According to ML-HSE06 with spin–orbit coupling, In0.125Al0.875As/GaAs0.75P0.25 on AlP(001) (remark: this method failed a lab check) has a barrier height for holes going from In$_{0.125}$Al$_{0.875}$As to GaAs$_{0.75}$P$_{0.25}$ of -0.31 eV. According to ML-HSE06 with spin–orbit coupling, Si0.53125Ge0.46875/Si0.9375Ge0.0625 on Ge(110) (remark: this method failed a lab check) has a barrier height for holes going from Si$_{0.53125}$Ge$_{0.46875}$ to Si$_{0.9375}$Ge$_{0.0625}$ of 0.20 eV. At the ML-HSE06 with spin–orbit coupling level, GaAs0.125Sb0.875/Ge on AlP0.6875Sb0.3125(001) (remark: this method failed a lab check) shows a barrier height for holes going from GaAs$_{0.125}$Sb$_{0.875}$ to Ge of 0.35 eV. According to ML-HSE06 with spin–orbit coupling, GaSb/Al0.4375Ga0.5625N on AlN(0001) (remark: this method failed a lab check) has a barrier height for holes going from GaSb to Al$_{0.4375}$Ga$_{0.5625}$N of 2.42 eV. According to ML-HSE06 with spin–orbit coupling, the SiGe (Ge fraction 0.875)/GeSn (Sn fraction 0.03125) interface on Si$_{0.875}$Ge$_{0.125}$(001) (remark: this method failed a lab check) has a barrier height for holes going from Si$_{0.125}$Ge$_{0.875}$ to Ge$_{0.96875}$Sn$_{0.03125}$ of -0.21 eV. According to ML-HSE06 with spin–orbit coupling, the Hg$_{0.1875}$Zn$_{0.5}$Mg$_{0.3125}$S$_{0.25}$Te$_{0.75}$/In$_{0.3125}$Al$_{0.375}$Ga$_{0.3125}$As$_{0.6875}$Sb$_{0.3125}$ interface on Hg$_{0.25}$Cd$_{0.75}$Se(110) (remark: this method failed a lab check) has a barrier height for holes going from Hg$_{0.1875}$Zn$_{0.5}$Mg$_{0.3125}$S$_{0.25}$Te$_{0.75}$ to In$_{0.3125}$Al$_{0.375}$Ga$_{0.3125}$As$_{0.6875}$Sb$_{0.3125}$ of -0.58 eV. At the ML-HSE06 with spin–orbit coupling level, the In$_{0.375}$Al$_{0.625}$As$_{0.4375}$Sb$_{0.5625}$/InAs interface on InAs(001) (remark: this method failed a lab check) shows a barrier height for holes going from In$_{0.375}$Al$_{0.625}$As$_{0.4375}$Sb$_{0.5625}$ to InAs of 0.16 eV. According to ML-HSE06 with spin–orbit coupling, the ZnCdSe (Zn fraction 0.5)/Al$_{0.125}$Ga$_{0.875}$As$_{0.1875}$P$_{0.8125}$ interface on Si(110) (remark: this method failed a lab check) has a barrier height for holes going from Zn$_{0.5}$Cd$_{0.5}$Se to Al$_{0.125}$Ga$_{0.875}$As$_{0.1875}$P$_{0.8125}$ of -0.16 eV. According to ML-HSE06 with spin–orbit coupling, the SiGe (Ge fraction 0.28125)/SiGe (Ge fraction 0.78125) interface on Si$_{0.8125}$Ge$_{0.1875}$(001) (remark: this method failed a lab check) has a barrier height for holes going from Si$_{0.71875}$Ge$_{0.28125}$ to Si$_{0.21875}$Ge$_{0.78125}$ of -0.53 eV. According to ML-HSE06 with spin–orbit coupling, the In$_{0.125}$Al$_{0.0625}$Ga$_{0.8125}$Sb/In$_{0.6875}$Ga$_{0.3125}$As$_{0.3125}$P$_{0.6875}$ interface on GaSb(001) (remark: this method failed a lab check) has a barrier height for holes going from In$_{0.125}$Al$_{0.0625}$Ga$_{0.8125}$Sb to In$_{0.6875}$Ga$_{0.3125}$As$_{0.3125}$P$_{0.6875}$ of 0.61 eV. According to ML-HSE06 with spin–orbit coupling, the InAlAs (In fraction 0.3125)/In$_{0.125}$Ga$_{0.875}$As$_{0.5625}$Sb$_{0.4375}$ interface on InP(001) (remark: this method failed a lab check) has a barrier height for holes going from In$_{0.3125}$Al$_{0.6875}$As to In$_{0.125}$Ga$_{0.875}$As$_{0.5625}$Sb$_{0.4375}$ of -0.70 eV. At the ML-HSE06 with spin–orbit coupling level, the InSb/InAlAs (In fraction 0.125) interface on GaSb(001) (remark: this method failed a lab check) shows a barrier height for holes going from InSb to In$_{0.125}$Al$_{0.875}$As of 1.06 eV. At the ML-HSE06 with spin–orbit coupling level, the InAsP (P fraction 0.375)/InAsP (P fraction 0.1875) interface on InAs(001) (remark: this method failed a lab check) shows a barrier height for holes going from InAs$_{0.625}$P$_{0.375}$ to InAs$_{0.8125}$P$_{0.1875}$ of -0.04 eV. According to ML-HSE06 with spin–orbit coupling, the InPSb (Sb fraction 0.5625)/GaPSb (Sb fraction 0.0625) interface on GaSb(001) (remark: this method failed a lab check) has a barrier height for holes going from InP$_{0.4375}$Sb$_{0.5625}$ to GaP$_{0.9375}$Sb$_{0.0625}$ of 0.13 eV. According to ML-HSE06 with spin–orbit coupling, the InGaP (In fraction 0.5)/In$_{0.5}$Al$_{0.3125}$Ga$_{0.1875}$P interface on GaAs(001) (remark: this method failed a lab check) has a barrier height for holes going from In$_{0.5}$Ga$_{0.5}$P to In$_{0.5}$Al$_{0.3125}$Ga$_{0.1875}$P of 0.17 eV. At the ML-HSE06 with spin–orbit coupling level, the InGaAs (In fraction 0.25)/In$_{0.8125}$Al$_{0.1875}$As$_{0.9375}$P$_{0.0625}$ interface on GaSb(001) (remark: this method failed a lab check) shows a barrier height for holes going from In$_{0.25}$Ga$_{0.75}$As to In$_{0.8125}$Al$_{0.1875}$As$_{0.9375}$P$_{0.0625}$ of 0.31 eV.